Ca2TaPt3Ge4 [P-4m2] by ML-DFT-r2SCAN -> plasma frequency 3.48 eV
AgZn3Ca3 [C2/m] by ML-DFT-r2SCAN -> plasma frequency 3.76 eV